Values estimated by a neural network for known or invented materials (not calculations).

With ML-DFT-r2SCAN, we obtain for Rh9 Sn2 W1 (space group P4/mmm) a Q_LSP (−ε′/ε″) at 633 nm of 0.09.
With ML-DFT-r2SCAN, we obtain for Ca1 Fe2 Ge2(100) (space group I4/mmm) a direction-averaged surface stress (tensile positive) of 0.31 N/m.
Calculations on Cu6 Mg9 Pd4 Te8 (space group C2/m) with ML-DFT-r2SCAN yield a total DOS at the Fermi energy of 0.137 per eV per atom.
Calculations on Hf3 Ni5 O26 Se2 Te3 (space group P312) with ML-r2SCAN+U yield an E_bind of the hole polaron of 308 meV.
With ML-DFT-PBEsol, we obtain for Mn1 N6 Sc2 Zn3 (space group R-3m) a total magnetic moment per atom of 0.003 μB/atom.
Calculations on Ce1 O10 P2 Sr2 (space group C2/m) with ML-DFT-r2SCAN yield a splitting between the lowest CB and the next like-spin CB of 0.11 eV.
Calculations on TiSbSe3 (space group Pnma) with ML-r2SCAN+rVV10 yield an elastic stiffness C66 of 28.2 GPa.
Calculations on Ba1 K2 Np1 O5 (space group Immm) with ML-DFT-r2SCAN yield a splitting between the lowest CB and the next like-spin CB of 0.04 eV.
With ML-r2SCAN+rVV10, we obtain for In8 Sn3 Sr3 (space group Immm) a DOS(EF) (with SOC) of 0.370 per eV per atom.
Calculations on Na1 Sc1 Se2 (space group R-3m) with ML-DFT-r2SCAN yield a c-axis hole effective mass of 3.3 m_e.
With ML-r2SCAN with HSE06 band edges, we obtain for the S vacancy (V_S) in Bi6 O18 S1 Ti3 (space group P1) (at the defect's most favorable μ limit) (remark: further charges may be stable) an E_form at the VBM (q = -1) of 6.36 eV.
With ML-DFT-r2SCAN, we obtain for As1 O1 Ti1 Y1 (space group P4/nmm) a reflectance trough wavelength of 635 nm.